Output of a DFT surrogate for real and hypothetical materials:

| Formula | Method | Remark | Elastic modulus [GPa] |
|---|---|---|---|
| amorphous B52C48 at 1.864 g/cm³ | ML-r2SCAN+rVV10 | a learned potential made the glass | 194 |
| 76Al2O3-19P2O5-5Sc2O3 glass (mol%) | ML-r2SCAN+rVV10 | a learned potential made the glass | 123 |
| amorphous Zr63Pb37 oxide | ML-r2SCAN+rVV10 | a learned potential made the glass | 71 |
| amorphous Mo43Si45Al12 | ML-r2SCAN meta-GGA | a learned potential made the glass; the modulus is about 15% above a fully relaxed glass's | 190 |
| 51.9La2O3-40.4Ta2O5-7.7HfO2 glass (mol%) | ML-r2SCAN+rVV10 | a learned potential made the glass | 87 |
| 63.9SiO2-21.1Y2O3-11.6B2O3-3.4Al2O3 glass (mol%) | ML-r2SCAN+rVV10 | a learned potential made the glass | 79 |
| 44Ta2O5-35Nb2O5-21Bi2O3 glass (mol%) | ML-r2SCAN+rVV10 | a learned potential made the glass | 71 |
| 66SiO2-34TiO2 glass (mol%) | ML-r2SCAN+rVV10 | a learned potential made the glass | 65 |
| amorphous In65Al24Zn11 oxide | ML-r2SCAN+rVV10 | a learned potential made the glass | 112 |
| Ni55Ta45 glass | ML-r2SCAN meta-GGA | a learned potential made the glass; the modulus is about 15% above a fully relaxed glass's | 147 |
| Fe79Zr11Si7Co3 glass | ML-r2SCAN meta-GGA | a learned potential made the glass; the modulus is about 15% above a fully relaxed glass's | 135 |
| amorphous Hf81Ba19 oxynitride with 47% N | ML-r2SCAN+rVV10 | a learned potential made the glass | 116 |
| Co64Si18C18 glass | ML-r2SCAN meta-GGA | a learned potential made the glass; the modulus is about 15% above a fully relaxed glass's | 184 |
| 72SiO2-13.4Nb2O5-8.5B2O3-6.1ZrO2 glass (mol%) | ML-r2SCAN+rVV10 | a learned potential made the glass | 55 |
| Ge0.77Si0.19Al0.04O1.251N0.486 glass | ML-r2SCAN+rVV10 | a learned potential made the glass | 81 |
| 50SnO2-27ZnO-23GeO2 glass (mol%) | ML-r2SCAN+rVV10 | a learned potential made the glass | 107 |